Ag2ZnIn [P4/mmm], Ag_Zn–Zn_Ag double antisite, charge: 0; ML-r2SCAN; energy cost of swapping two nearby atoms: 0.02 eV
P-3m1 PtSe2(0001) on P42/mcm AgTaF6(102); ML-r2SCAN+rVV10 with HSE06 band edges (remark: this method failed a lab check); Schottky barrier height for electrons: 2.85 eV